| Compound | Space group | Case | Theory | Remark | Result |
|---|---|---|---|---|---|
| BaTlAgSeS2 | Cmcm, no. 63 | - | ML-r2SCAN+rVV10 | without LO-TO splitting | top optical phonon 268 cm⁻¹ |
| PbMnV4O12 | P-1, no. 2 | - | ML-r2SCAN | - | bulk modulus 53 GPa |
| tetragonal KAgO(101) with a tetragonal CuInS2(110) overlayer | - | - | ML-r2SCAN+rVV10 with HSE06 band edges | - | valence offset (film less substrate) 0.56 eV |
| Ca3Bi3SbSi2O14 | P321, no. 150 | vacant antimony site | ML-HSE06 | further charges may be stable | transition level above valence band (0/-1) 1.17 eV |
| In0.1875Al0.8125As0.5P0.5/Hg0.3125Zn0.6875S0.6875Se0.3125 interface, pseudomorphic on GaAs(001) | - | - | ML-HSE06 with spin–orbit coupling | this method failed a lab check | hole barrier from the first layer into the second 0.37 eV |
| amorphous Ge38Sb24Te38 | - | - | ML-HSE06 | a learned potential made the glass | predicted gap without tail states 1.20 eV |
| Cr2FePd8 | C2/m, no. 12 | - | ML-r2SCAN | - | plasma frequency 2.70 eV |
| LaSi2Ge2 | I4/mmm | Ge and Si on each other's sites, charge: 0 | ML-r2SCAN | - | energy to exchange two nearby atoms 0.12 eV |